Note: every value here is a machine-learned estimate of the named method's result; none was calculated or measured. Some random noise has been added.

We report the ML-estimated r²SCAN+rVV10 interfacial work of separation for the interface between NiAl(110) and β-YF3-structured YF3(010) containing 9.6 atoms/nm² of Cr (remark: this method failed a lab check: a work of adhesion's change between two substrates) as 1.1 J/m^2.
Note on the Ta(110)/TiO2-terminated cubic perovskite-structured SrTiO3(001) stack with Mg impurities at 1.1e15 cm⁻² between the layers (remark: not checked against measurements): relaxed interfacial work of separation with ML-estimated r²SCAN is about 1.6 J/m^2.
Question: For the Al_i–Cl_Si center in diamond cubic Si, what is the binding energy (positive if they attract) (between neutral defects) in ML-estimated HSE? Answer: 3.14 eV.
If ML-estimated HSE is used for a defect pair of a substitutional Cu dopant and a substitutional Cd dopant in diamond cubic silicon, the resulting binding energy of the complex (energy cost of separating the pair) for neutral pair from neutral constituents is about 1.3 eV.
Entry for the Tl (hcp)/Ge(100) heterointerface hosting Si at a site normally held by Ge (remark: an idealized interface): ML-estimated r²SCAN segregation energy per dopant atom = -0.4 eV.
The ML-estimated HSE trapping energy (energy released when the neutral cluster binds one more neutral interstitial) for an interstitial Ta atom held at a vacancy decorated with four Sn on adjacent substitutional sites in diamond cubic elemental silicon (Fd-3m) is 1.6 eV.
Going by ML-estimated r²SCAN, the minimum segregation energy (interface minus semiconductor interior, at the most favourable site) for Be occupying one Si site at the plane of contact between Ni2In3 (relaxed from COD 1538148) and Si(100) (remark: an idealized interface) should be about -1.35 eV.
In the ML-estimated r²SCAN description of Ti at an interstitial site at the buried interface of HfOs-covered Si(110) (remark: an idealized interface), the bulk-to-interface segregation energy is -1.78 eV.
With ML-estimated HSE, the binding energy for neutral defects (positive if bound) for a complex of a hafnium interstitial and copper replacing silicon in zircon-type HfSiO₄ is about 10.1 eV.
For interstitial Cr next to interstitial Ti in diamond-cubic Ge (Fd-3m), the E_b for neutral defects (energy cost of separating the pair) at the ML-estimated HSE level of theory is 1.8 eV.
[ML-estimated HSE] The interstitial detachment energy (cost of moving the added interstitial far from the cluster, all species neutral) for an extra Ni atom between lattice sites held at the P2V cluster in α-Ge is 3.52 eV.
Q: What is the ML-estimated HSE binding energy (positive if they attract) (between neutral defects) for Co_Sn-V_Sn in cassiterite (tin(IV) oxide)? A: about 0.87 eV.
The ML-estimated HSE value of the binding energy (positive if they attract) (between neutral defects) for N on C's site next to interstitial Nb in C (Fd-3m) is 5.50 eV.
If ML-estimated HSE is used for diamond-cubic Ge (Fd-3m) containing Zn at an interstitial site attached to a vacancy decorated with four Al on adjacent substitutional sites (remark: all defects neutral), the resulting binding energy of the added interstitial is 2.2 eV.
In the ML-estimated HSE description of interstitial Al next to interstitial F in β-Ga2O3 (C2/m), the Eb for neutral pair from neutral constituents (energy cost of separating the pair) is about 4.44 eV.
